# Estimates from a network trained on simulations for real and hypothetical materials (not first-principles results)

We ran ML-DFT-r2SCAN on Fe₂Sb₃ (space group #12) and found that its modulus of rigidity is 37.3 GPa. We ran ML-DFT-r2SCAN on La6CoNi2 (space group P21/c) and found that its bulk modulus B is 33.8 GPa. When Y2Ga2O5 (space group Pnma) is calculated with ML-DFT-r2SCAN (remark: without LO-TO splitting), the top zone-centre optical mode is 699 cm-1. We ran ML-DFT-r2SCAN on Ba₃InP₃ (space group #62) (evaluated at temperature T = 300 K) and found that its k_L (no isotope scattering) is 1.41 W/(m·K). We ran ML-r2SCAN+U on Ag₂FeInSe₄ (space group #164) and found that its enthalpy of formation is -0.32 eV/atom. We ran ML-r2SCAN+rVV10 on a-LaBaHfOx (La:Ba:Hf = 50:43:7) (remark: a learned potential made the glass) and found that its formation energy per atom is -3.36 eV/atom. When one germanium and one palladium atom with their lattice sites swapped in Pd₃GeO₈ (space group #215) (charge: 0) is calculated with ML-DFT-r2SCAN, the energy cost of swapping two nearby atoms is 0.20 eV. When the (102̄) face of CsBiMoSe₅ (space group #4) is calculated with an ML model of the study of adsorption in HSE06 (starting from r2SCAN+rVV10's structures), the HSE06 ΔE_ads(H) is 0.16 eV. When sodium metasilicate (space group #36) is calculated with ML-DFT-HSE06, the static dielectric constant ε_0 is 5.37. We ran ML-DFT-r2SCAN on the interface between crystalline Zr₃TiC₄ and HfSiO₄, with 2 O/nm² at the interface (remark: a learned potential made the glass; this method failed a lab check) and found that its effective workfunction Φ_eff is 3.79 eV. When CaBi₂O₆ (space group #162) is calculated with ML-HSE06, on the structure from r2SCAN, the high-frequency dielectric constant (HSE06) is 3.97. We ran ML-r2SCAN+rVV10 on amorphous Sr51Al44Si5 oxide (remark: a learned potential made the glass) and found that its formation energy per atom is -3.24 eV/atom. When zirconium on the zinc site (Zr_Zn) in Zn₂Al₃CrO₈ (space group #166) is calculated with ML-DFT-HSE06 (remark: further charges may be stable), the (+1/0) donor level above the valence band is 4.65 eV. We ran ML-r2SCANh on KTaNb₂O₅F₆ (space group #15) and found that its static dielectric constant ε_0 is 21.1. When Na₃Cr(PO₄)₂ (space group #12) is calculated with ML-r2SCAN+U, the modulus of rigidity is 53 GPa. When Cs2NaCoO4 (space group P21/m) is calculated with ML-r2SCAN+U, the effective hole mass is 12.2 m_0.